Crystal; Symmetry; Functional; Average imaginary part of the interband relative permittivity (800–2500 nm)
YbRh2; Fd-3m; ML-DFT (r2SCAN); 60.0
Sc₆BC₄; No. 150; ML-DFT (r2SCAN); 13.9
Nb₄CdO₂S; No. 187; ML-DFT (r2SCAN); 35.4
CaPd₂Sn₂; No. 129; ML-DFT (r2SCAN); 37.1